Machine-learning estimates for real and hypothetical materials

ML-r²SCAN+rVV10 predicts that amorphous indium tungsten niobium oxide (W/(In+W+Nb) = 0.05, Nb/(In+W+Nb) = 0.03) (remark: a learned potential made the glass) has a material density of 6.88 g/cm^3.

ML-r²SCAN and HSE06 predicts that manganese chromium oxide (MnCrO₂) (I4̄2d) has a static k value of 9.5.

ML-r²SCAN+rVV10 predicts that AgBe2InS4 (Cm) has a hole effective mass of 0.87 m_e.

ML-HSE06+D3 predicts that As₂S₃ (Pnma) has a predicted band gap of 1.64 eV.

ML-r²SCAN+rVV10 gives Mg and Zn on each other's sites in MgZnO2 (P-4m2) (charge: 0) a formation energy of a close antisite pair of 0.04 eV.

ML-r2SCAN predicts that the Ni host with S solute at T = 400 K has a free energy of solute segregation to grain boundaries of -1.29 eV.

ML-r²SCAN+rVV10 with HSE06 band edges predicts that Pm3̄m YPt₃(111) on top of P2/c ScTaO₄(010) (remark: this method failed a lab check) has a Schottky barrier Φ_n of 1.72 eV.

ML-HSE06+SOC gives GaAs0.25Sb0.75/In0.875Ga0.125As0.6875P0.3125 on In0.25Al0.75Sb(001) (remark: this method failed a lab check) a valence-band edge of GaAs₀.₂₅Sb₀.₇₅ above that of In₀.₈₇₅Ga₀.₁₂₅As₀.₆₈₇₅P₀.₃₁₂₅ of 0.47 eV.

ML-HSE06 predicts that PaOSe (P4/nmm) has a predicted band gap of 0.31 eV.

ML-HSE06+SOC gives the Al₀.₅In₀.₅P/Ga₀.₈₇₅In₀.₁₂₅As interface, pseudomorphic on GaAs(001) (remark: this method failed a lab check) a conduction-band edge of In₀.₁₂₅Ga₀.₈₇₅As above that of In₀.₅Al₀.₅P of -0.29 eV.

ML-r²SCANh predicts that Sr3V2O8 (R-3m) has an ion-clamped dielectric constant of 3.47.

ML-r2SCAN predicts that manganese indium carbide (Mn₂InC) (P6₃/mmc) has a predicted band gap of 0.00 eV.